1. RhRuTi in C2/m, monoclinic: ML-r²SCAN K0 238 GPa
2. TiPbO3 in Imma, orthorhombic, neutral vacancy on the oxygen sublattice, O-rich: ML-r²SCAN E_form 4.6 eV
3. (11-23) Ce3AsN3 surface in R-3, rhombohedral: ML-r²SCAN valence band maximum below the vacuum level 3.9 eV
4. NaGdSi2N4 in P42, neutral Si vacancy, Si-rich: ML-r²SCAN E_form 8.3 eV
5. Rh3Sc3GeAs2 in P-62m, hexagonal: ML-r²SCAN free-carrier plasma frequency 3.6 eV
6. NH4CdSO4·H2O in Pnma, orthorhombic: ML-HSE estimated VBM–CBM gap 5.7 eV
7. NaBrF6 in R-3m, rhombohedral: ML-r²SCAN shear modulus 11 GPa
8. CdIn4As4S in R3m, (11-20) surface: ML-RPBE H adsorption energy (RPBE) 0.5 eV
9. In0.5Ga0.5P/Al0.75Ga0.25As on GaAs(001): ML-HSE06 + SOC (remark: this method failed a lab check) conduction band lineup (Al0.75Ga0.25As measured from In0.5Ga0.5P) 0.1 eV
10. In0.0625Al0.9375As0.3125Sb0.6875/Al0.875Ga0.125As0.0625Sb0.9375 interface grown on GaSb(001): ML-HSE06 + SOC (remark: this method failed a lab check) valence band lineup (In0.0625Al0.9375As0.3125Sb0.6875 measured from Al0.875Ga0.125As0.0625Sb0.9375) -0.1 eV
11. GeN3 in R-3m: ML-r2SCAN+rVV10, quasi-harmonic to first order mean linear thermal expansion coefficient at room temperature from r2SCAN 17 10⁻⁶/K
12. Rb2Cu2TeS in Pmmn: ML-r²SCAN static dielectric constant ε0 7
13. CdCaP2S6 in C2, monoclinic, neutral vacancy on the cadmium sublattice, Cd-rich: ML-r²SCAN E_form 3.8 eV
14. (114) Cu5Y6Sb2P6 surface in I4/mmm, tetragonal: ML-r²SCAN vacuum work function 4.0 eV
15. Cu5Pd3Sr2 in Ibam, orthorhombic: ML-r²SCAN intraband plasma energy at the r2SCAN level 3.7 eV
16. TlInSn5F18 in P21/c: ML-r²SCAN K0 18 GPa
17. Ga2O3(100) (C2/m)/KAgO(110) (I4/mmm) heterojunction: ML-r2SCAN+rVV10 with HSE06 band edges valence band lineup (Ga2O3 measured from KAgO) -1.5 eV
18. CuTe on H-terminated diamond(111): ML-r2SCAN with HSE06 band edges (remark: this method failed a lab check) n-SBH 4.8 eV
19. SrPbS4 in P4/nbm, Tl on Pb's site: ML-HSE (remark: further charges may be stable) (+1/0) level relative to the valence band maximum 0.2 eV
20. V14SiMoRuPt3 in P3, trigonal: ML-r2SCAN, quasi-harmonic to first order mean linear thermal expansion coefficient at room temperature from r2SCAN 7 10⁻⁶/K
21. bilayer TaO2I: ML-r2SCAN+rVV10 (remark: this method failed a lab check) work of separation W_sep 0.28 J/m²
22. CeBaO3 in R-3c, rhombohedral: ML-r2SCAN and HSE06 high-frequency dielectric constant ε∞ 4.4
23. amorphous Sn79Zn18Hf3 oxide: ML-r2SCAN+rVV10 (remark: a learned potential made the glass) energy of formation from the elements -1.8 eV/atom
24. bilayer Mg3Ge2O5(OH)4: ML-r2SCAN+rVV10 (remark: this method failed a lab check) work of separation W_sep 0.35 J/m²
25. amorphous La60Al19Ge15Ti6 oxide: ML-r2SCAN+rVV10 (remark: a learned potential made the glass) E 85 GPa
26. (010) MgPdAs surface in P21/c, monoclinic: ML-r²SCAN surface energy σ 0.9 J/m²
27. KTaO3/LaScO3 on La0.5Y0.5Ga0.5Sc0.5O3(001): an ML model of a dielectric-dependent hybrid + SOC (remark: this method failed a lab check) valence band lineup (KTaO3 measured from LaScO3) -0.2 eV
28. LaZn4 deposited on Si(001), with interfacial Er: ML-r2SCAN with HSE06 band edges (remark: this method failed a lab check; 4f levels left out) n-SBH 0.2 eV
29. Ti31IrMg8N40 in P4/m, tetragonal, neutral vacancy on the nitrogen sublattice, N-rich: ML-r²SCAN E_form 0.2 eV
30. Mo3RuSe4S4 in P3m1, trigonal: ML-HSE high-frequency dielectric constant ε∞ 12
31. InAgReLa2 in P21/m, monoclinic: ML-r²SCAN free-carrier plasma frequency 2.5 eV
32. BaBi2Sb2Pd6 in P-6m2, hexagonal: ML-r²SCAN shear modulus 23 GPa